Estimated by a model fitted to DFT

ML-r2SCAN+rVV10 predicts that LaNi2 (110) covered by Nb3B4 (101) has a work per unit area to separate the interface into two free surfaces of 4.07 J m-2.